Within ML-r2SCAN meta-GGA, NaScO2 (R-3m) (evaluated at temperature T = 300 K) is found to have a median MFP of heat-carrying phonons of 16.3 nm.